Rough figures, taken from calculations and perturbed at random

Task: estimate the approximate HSE result for Mg on Ga's site next to Sn on Ga's site in beta-Ga2O3 in C2/m.
Answer: trap level E_t − E_v (+/0) 0.32 eV

Task: estimate the approximate r²SCAN result for Hᵢ migration in ordered Hf₀.₅Zr₀.₅O₂ in Pc, monoclinic (ordered ferroelectric, q=+1).
Answer: 2D migration barrier in the (0 1 0) plane 0.78 eV

Q: What does approximate HSE give for a nearest-neighbor Ga_Si–S_O pair in α-quartz O₂Si?
A: The trap level E_t − E_v (+/0) is 2.22 eV.

Q: What does approximate HSE give for a nearest-neighbor Ge_Zr–La_Zr pair in monoclinic O₂Zr in P2₁/c, monoclinic (remark: the host may rearrange around La_Zr(+1))?
A: The pairing energy (> 0 is attractive) for Ge_Zr⁺ + La_Zr⁺ → (Ge_Zr-La_Zr)²⁺ is 0.25 eV.

Q: What does approximate HSE give for a nearest-neighbor In_Ga–Vac_Ga pair in wurtzite GaN in P6₃mc, hexagonal (remark: In_Ga–v_Ga(+1) can rearrange into a lower defect; In_Ga–v_Ga can rearrange into a lower defect)?
A: The donor ionization energy (+/0) is 2.55 eV.

Task: estimate the approximate HSE result for a nearest-neighbor Hf_Al–Vac_Al pair in θ-Al₂O₃.
Answer: pairing energy (> 0 is attractive) for Hf_Al⁺ + Vac_Al⁰ → (Hf_Al-Vac_Al)⁺ -0.05 eV

Q: What does approximate r²SCAN give for Hfᵢ migration in CSi in F-43m, cubic (3C, q=+4)?
A: The migration barrier for 3D diffusion is 2.72 eV.

Q: What does approximate HSE give for a nearest-neighbor C_N–Vac_N pair in wurtzite AlN?
A: The pairing energy (> 0 is attractive) for C_N⁰ + Vac_N³⁺ → (C_N-Vac_N)³⁺ is 0.27 eV.

Q: What does approximate HSE give for N on O's site next to Sr on Hf's site in HfO2 in Pca21 (remark: the host may rearrange around N_O–Sr_Hf(+3))?
A: The trap level E_t − E_v (3+/2+) is 1.71 eV.

Task: estimate the approximate HSE result for a nearest-neighbor Al_C–Hᵢ pair in cubic diamond (C).
Answer: pairing energy (> 0 is attractive) for Fermi level at the valence band maximum 1.66 eV

Task: estimate the approximate HSE result for a nearest-neighbor B_Si–Hᵢ pair in HfO₄Si in I4₁/amd, tetragonal.
Answer: trap level E_t − E_v (+/0) 0.65 eV

Task: estimate the approximate HSE result for Y on La's site next to interstitial O in hexagonal La2O3 in P-3m1.
Answer: trap level E_t − E_v (2+/0) 1.13 eV

Q: What does approximate HSE give for a nearest-neighbor As_Si–Pt_Si pair in diamond cubic Si in Fd-3m, cubic?
A: The pairing energy (> 0 is attractive) for As_Si⁺ + Pt_Si⁻ → (As_Si-Pt_Si)⁰ is 0.58 eV.

Task: estimate the approximate HSE result for the O_As defect in zinc-blende AlAs in F-43m, cubic.
Answer: acceptor ionization energy (0/−) 0.99 eV